Machine-learning estimates (not first-principles results):

TaMo₂N₄ (space group #156) by ML-DFT-PBEsol → shear modulus G 165 GPa
Rb₂SnS₃ (space group #12) by ML-DFT-r2SCAN → shear modulus G 6.9 GPa
AgMg₂ScO₄ (space group #164) by ML-DFT-r2SCAN → shear modulus G 59 GPa
NdMnSi (space group #129) by ML-DFT-r2SCAN → shear modulus G 52 GPa